Formula	Symmetry	Method	abs. cross section per particle volume (small sphere in water, 400–700 nm) [μm²/μm³]
Ti₃CrPd₄	R3̄m	ML-r2SCAN	14.5
Ga₄In₃	P6₃/m	ML-r2SCAN	2.72